Estimates, from a fitted model

For each compound: ML-estimated thermal conductivity [W/(m K)]; ML-estimated Debye temperature [K]; ML-estimated enthalpy of formation ΔH_f [eV/atom]
BaIr₂S₃Sn₂Se₅: 1.09 196 -0.74
Rb₃GaAs₂ (C2/c, #15): 0.96 153 -0.57
LaScSi₂O₇: 3.34 534 -3.56
Yb3Fe5O12: 5.2 477 -2.49
ErCd₄B₃O₁₀: 2.24 373 -2.29
MoSe₁.₉Te₀.₁: 19.4 255 -0.75
CuCo1.32Sn0.68S4: 2.31 333 -0.52
Na2HgTe4Ge: 0.52 135 -0.50
AgCo₁.₂Ge₀.₈S₄: 1.24 282 -0.44
CaAsPbS₃F: 0.78 224 -1.34
Ca2.4Ce1.6Bi3 (I-43d): 1.22 185 -1.03
Ag₃ErSb₂: 11.6 188 -0.39
La₀.₉₄Ge₀.₀₆Pd₅: 27.0 282 -0.50
Zn6Cd2PdO10: 3.89 374 -1.48
Ge₀.₇Sn₀.₃: 7.8 290 0.03
SrAsPbSe3F: 0.56 183 -1.30
NbCu₃Se₀.₅₅S₃.₄₅ (P4̄3m, #215): 2.94 287 -0.70
Eu₂Sn₂S₇: 1.25 245 -1.26
Cs₃FeO₃: 0.93 180 -1.62
Na2Sr2Sb6Se3S9: 0.66 213 -0.82
K₂Cd₃GeAs₄: 1.34 205 -0.36
LaCuSCl₂ (Cmcm, #63): 0.85 252 -1.92
Nd₂CrTe₃O₁₂: 1.70 369 -2.18
In₀.₂₅Cd₀.₇₅Pd₅P: 39.1 274 -0.48
MgYAlS₄: 1.90 361 -1.82
Ca3Sn2O7: 3.68 526 -2.73
CuTe₂Ir₂ (I4/mmm, #139): 8.7 194 -0.05
AgVS₂: 0.91 251 -0.76
LaBiTe₂O: 1.22 173 -1.57
ZnBi3: 8.3 109 -0.03
Mn₂BeS₅: 2.80 351 -0.83
VOsAs: 11.2 301 -0.31